compound; symmetry; method; result
BaCo2Ga9; P6/mmm; ML-r2SCAN meta-GGA; absorption cross section per unit volume of a small sphere in water from 400 to 700 nm 10.2 μm²/μm³
Ca2Ni3Te2; R3m; ML-r2SCAN meta-GGA; stiffness coefficient c33 93 GPa